# Predictions of a model fitted to DFT for real and hypothetical materials (not calculations)

Crystal  Symmetry  Case  Functional  Remark  Result
amorphous Zr17.9Ti12.9Al3O66.2  -  -  ML-r2SCAN+rVV10  a learned potential made the glass  density 4.77 g/cc
Rh₃₁Zn  Pm3̄m  -  ML-r²SCAN  -  predicted energy gap 0.00 eV
amorphous Zr42Hf34Y24 oxide  -  -  ML-r2SCAN+rVV10  a learned potential made the glass  Young's modulus 136 GPa
AlGeTe  P3̄m1  neutral vacant tellurium site, Te-rich regime  ML-r²SCAN  -  energy of formation 3.18 eV
K₀.₅Ag₀.₅NbO₃–AgNbO₃ heterointerface, strained to LaAlO₃ (001)  -  -  an ML model of a dielectric-dependent hybrid + SOC  this method failed a lab check  conduction band offset of AgNbO₃ with respect to K₀.₅Ag₀.₅NbO₃ -0.01 eV
Li₄CrGa₂  Cmcm  (110)-oriented surface  ML-r²SCAN  -  WF 3.04 eV
amorphous SiO₂/HfO₂ with a mixed-oxide dipole layer (75% Ba, 25% Mo)  -  -  ML-r²SCAN  a learned potential made the glass; this method failed a lab check; the HfO2 is largely crystalline  threshold voltage shift -1.148 V
In₀.₁₂₅Ga₀.₈₇₅As–In₀.₁₂₅Al₀.₈₇₅As heterointerface, strained to GaAs (001)  -  -  ML-HSE06 + SOC  this method failed a lab check  valence band offset of In₀.₁₂₅Ga₀.₈₇₅As with respect to In₀.₁₂₅Al₀.₈₇₅As 0.49 eV
La₁₀Sn₃P₃  P6̄2m  -  ML-r²SCAN  -  E_form -1.07 eV per atom
In  I4/mmm  dilute Sc solute  ML-r²SCAN  -  ΔH_sol (elemental solute reference) -0.90 eV
MgHg₂CdTe₄  I4̄  -  ML-r2SCAN+rVV10  -  bulk modulus B0 41.5 GPa
FeAl on ZnSe(110)  -  -  ML-r2SCAN with HSE06 band edges  this method failed a lab check  n-type Schottky barrier height 0.66 eV
YGa₂Al  P3̄m1  -  ML-r²SCAN  -  shear modulus of elasticity 44.9 GPa
Li2ScIO6  R3  Mn on Sc's site  ML-r2SCAN with HSE06 band edges  further charges may be stable  (0/−) thermodynamic transition level above the valence band edge 3.29 eV
CoSi₂(111) contact to single-layer GaTe  -  -  ML-r2SCAN+rVV10 with HSE06 band edges  this method failed a lab check  n-type Schottky barrier height 1.27 eV
MgFeO₂  Pmmn  evaluated at temperature T = 300 K  ML-r2SCAN+U  -  lattice thermal conductivity κl in the absence of isotopic disorder 14.2 W/(m·K)
Sc₂Nb₂Co₆B₃  R3m  -  ML-r²SCAN  -  predicted energy gap 0.00 eV
TlFe₄InO₇  P2₁  (001)-oriented surface, from the bulk band edges  ML-r2SCAN+U  -  IP 4.97 eV
C₁₂H₁₁CdN₅O₆  P1̄  -  ML-r2SCAN+rVV10  -  valence-band hole effective mass 11.6 m0
amorphous Ge19.7Ca9.5B8.7O62  -  -  ML-r2SCAN+rVV10  a learned potential made the glass  formation energy -2.27 eV per atom
Sr4As2Se  P3  -  ML-r²SCAN  -  valence-band hole effective mass 1.08 m0
I4₁/amd Mg₂NF(001) on a Cmcm AgCuS(010) substrate  -  -  ML-r2SCAN+rVV10 with HSE06 band edges  -  valence band offset of Mg₂NF with respect to AgCuS -0.09 eV
Cu₂Ag₃In₄  C2/m  (112̄)-oriented surface  ML-r²SCAN  -  γ_surf 0.62 J m-2
a-Si₀.₉₆Zn₀.₀₄O₁.₉₆  -  -  ML-r2SCAN with HSE06's shift  a learned potential made the glass; this method failed a lab check  predicted band gap energy by the Tauc method 7.17 eV
TiAlNi₆O₁₂  Pmmm  -  ML-r²SCAN  without LO-TO splitting  top zone-centre optical mode 741 1/cm
Rb₂Pt  Fm3̄m  -  ML-r2SCAN+rVV10  -  bulk modulus B0 16.8 GPa
amorphous SiO₂/HfO₂ with a mixed-oxide dipole layer (75% La, 25% Ti)  -  -  ML-r²SCAN  a learned potential made the glass; this method failed a lab check; the HfO2 is largely crystalline  threshold voltage shift -0.496 V
Ce(111) on ThO2(110) (fluorite structure)  -  -  ML-r2SCAN+rVV10  this method failed a lab check  W_sep 1.48 J m-2
amorphous W35In34Zn31 oxide  -  -  ML-r²SCAN  a learned potential made the glass  static dielectric constant ε0 14.1
Ca₂Bi₂O₅  P2₁/c  -  ML-r²SCAN  -  electronic part of the relative permittivity (εel) 4.86
ZrW₂Mg₂  P6₃/mmc  (101̄1)-oriented surface  ML-r²SCAN  -  γ_surf 1.78 J m-2
amorphous La52Sb39Sr9 oxynitride with 14% N  -  -  ML-HSE06  a learned potential made the glass  predicted Eg including tail states 3.56 eV